Within ML-r2SCAN, Ag2Ta3AsS6 [Amm2] is found to have a R at λ = 633 nm of 33.9 %.

CaLaNiRh [Amm2] was studied in ML-r2SCAN, where its R at λ = 633 nm equals 54.9 %.

Within ML-r2SCAN, Ca4Al2Ge6Ir9Ru3 [P-3m1] is found to have a R at λ = 633 nm of 53.5 %.

Mn3AlGe4Bi10As3 [Pm] was studied in ML-r²SCAN+rVV10, where its R at λ = 633 nm equals 58.0 %.

Within ML-r2SCAN, Mg4Zn3 [R-3] is found to have a R at λ = 633 nm of 85.9 %.

LaSnGe [Cmcm] was studied in ML-r2SCAN, where its R at λ = 633 nm equals 51.9 %.

Within ML-r2SCAN, Ti3Ru5As4 [C2] is found to have a R at λ = 633 nm of 54.5 %.

Within ML-r2SCAN, Ti2CrAg [P4/mmm] is found to have a R at λ = 633 nm of 53.5 %.

Fe12Co8Mo3W2 [R-3m] was studied in ML-r2SCAN, where its R at λ = 633 nm equals 61.1 %.

Within ML-r2SCAN, CaTi8 [I4/mmm] is found to have a R at λ = 633 nm of 56.2 %.

Within ML-r2SCAN, La5Ga2Cu3B4Ru4 [I4/mmm] is found to have a R at λ = 633 nm of 50.5 %.

Zr3Ir2Sn [Cmmm] was studied in ML-r2SCAN, where its R at λ = 633 nm equals 53.3 %.

Within ML-r2SCAN, V6TeP [Pm-3] is found to have a R at λ = 633 nm of 63.4 %.

Within ML-r2SCAN, Br2Au2Sb3 [C2/m] is found to have a R at λ = 633 nm of 46.3 %.

Ca2AuC5 [Cmcm] was studied in ML-r2SCAN, where its R at λ = 633 nm equals 42.9 %.

Ca3Zn4 [Immm] was studied in ML-r2SCAN, where its R at λ = 633 nm equals 74.7 %.